Learned estimates of DFT results for real and hypothetical materials

1. KMn2GeP [I4mm]: ML-DFT (r2SCAN) elastic tensor component C11 94 GPa